At the ML-r²SCAN+rVV10 level, the (0001) surface of AcHfO2N (space group P-3m1) shows a surface formation energy of 1.60 J m⁻².
According to ML-HSE, V on Rh's site in ZnRh2Se4 (space group Fd-3m) (remark: further charges may be stable) has a charge-state transition level (0/-) referenced to the VBM of 0.88 eV.
According to ML-r²SCAN with HSE06 band edges, a Sm/AlGaN2(0001) Schottky junction (remark: this method failed a lab check; 4f levels left out) has an electron injection barrier of 0.85 eV.
At the ML-r²SCAN level, Nd3 Sc1 Te8 Zr12 (space group #14) shows a ΔHf of -0.86 eV/atom.
According to ML-r²SCAN+rVV10, the In(101)/GeO2(110) (rutile structure) interface (remark: this method failed a lab check) has a work of separation (WoS) of 1.02 J m⁻².
According to ML-r²SCAN, Si0.83Sc0.17O1.92 glass (remark: a learned potential made the glass) has a formation energy per atom of -3.02 eV/atom.
At the ML-r²SCAN level, a neutral vacant silicon site in ordered Ge0.5Si0.5O2 (space group #141) (silicon chemical potential at its upper limit) shows a ΔEf of 14.25 eV.
According to an ML model of the study of adsorption in HSE06+D4 (starting from r²SCAN's structures), the (201) surface of Al4 Cu3 Ru1 (space group #123) has a HSE06+D4 adsorption energy of sulfur of -1.93 eV.
At the ML-r²SCAN level, Ca2Mg5ZnAg6O4 (space group I4mm) shows a plasma frequency ωp of 4.61 eV.
At the ML-r²SCAN+rVV10 level, the ScPt3(110)/MgMoO4(110) interface (remark: this method failed a lab check) shows a work of interfacial separation of 1.16 J m⁻².
According to ML-r²SCAN, the (112) surface of Ga1 Mg1 Zn1 Zr1 (space group #47) has an E_vac − EF of 4.00 eV.
At the ML-r²SCAN level, Sr6TiO8 (space group Cmc21) shows an isotopically pure average lattice thermal conductivity at room temperature (r2SCAN, BTE) of 2.82 W m⁻¹ K⁻¹.
At the ML-r²SCAN+rVV10 level, Te0.5W0.4B0.1O2.35 glass (remark: a learned potential made the glass) shows a formation energy per atom of -1.72 eV/atom.
At the ML-r²SCAN level, Be2 O4 Si1 (space group #148) (remark: without LO-TO splitting) shows a highest optical phonon frequency at Γ of 1052 1/cm.
At the ML-r²SCAN+U level, the (11-22) surface of C1 Li2 O3 (space group #193) shows an ionization potential of 5.70 eV.
At the ML-r²SCAN level, the (221) surface of Dy1 Tl7 (space group #225) shows an E_vac − EF of 3.65 eV.